Formula & Symmetry & System & Method & Vacuum work function [eV] \\
\hline
SrPb₃ & Pm3̄m & (111) slab & ML-DFT (r2SCAN) & 3.4 \\
NdZnIn2 & Cmcm & (021) surface & ML-DFT (r2SCAN) & 3.6 \\
Sc₃Ir₂RuC₆ & Pmm2 & (001) slab & ML-DFT (r2SCAN) & 3.3 \\
ordered Hg₀.₈Zn₀.₂S & R3m & (011̄2) slab & ML-r2SCAN+rVV10 & 5.4 \\
NdPdSb & P63/mmc & (10-14) surface & ML-DFT (r2SCAN) & 3.5 \\
Bi₄Se & R3̄m & (101̄1) slab & ML-DFT (r2SCAN) & 4.3 \\
Sc2TiSe4 & Cmmm & (201) surface & ML-DFT (r2SCAN) & 4.0 \\
AgSrIn₄Si₄ & P4/mmm & (103) slab & ML-DFT (r2SCAN) & 4.0 \\
Nb₁₂In₃Sb & Pmmm & (010) slab & ML-r2SCAN+rVV10 & 4.1 \\
CuRhAsO₆ & P3̄1c & (101̄2) slab & ML-DFT (r2SCAN) & 6.6 \\
Mg3Al5 & Pbam & (100) surface & ML-DFT (r2SCAN) & 3.9 \\
Y₂C₃Sb & P2₁/c & (100) slab & ML-r2SCAN+rVV10 & 4.1 \\
CdSc2Zr2N3 & P63/mmc & (10-10) surface & ML-DFT (r2SCAN) & 3.2 \\
Th3Ni2Si & P4132 & (110) surface & ML-DFT (r2SCAN) & 3.1 \\
indium(III) antimonide & P2₁3 & (210) slab & ML-DFT (r2SCAN) & 4.4 \\
Cr₃Co₅Sb₄ & P4̄3m & (210) slab & ML-DFT (r2SCAN) & 4.3 \\